Q: What does ML-r2SCAN+rVV10 give for hexagonal V$_3$Se$_4$P$_2$ (space group P$\bar{6}$m2, hexagonal)?
A: The estimated E$_{gap}$ is 0.00 eV.

Q: What does ML-r2SCAN+rVV10 give for TmCoO₃ (thulium cobaltite) (space group #160)?
A: The heat of formation is -2.60 eV per atom.

Task: estimate the ML-HSE06 + SOC result for the junction between MgSe$_{0.1875}$S$_{0.8125}$ and Ge$_{0.59375}$Si$_{0.40625}$ on Si$_{0.25}$Ge$_{0.75}$(001) (remark: this method failed a lab check).
Answer: E$_c$(Si$_{0.40625}$Ge$_{0.59375}$) - E$_c$(MgS$_{0.8125}$Se$_{0.1875}$) -0.43 eV

Task: estimate the ML-PBEsol result for the (01$\bar{1}$2) surface plane of rhombohedral Ti$_8$O$_3$N$_4$ (space group R$\bar{3}$m, rhombohedral).
Answer: E$_{surf}$ 1.60 J m-2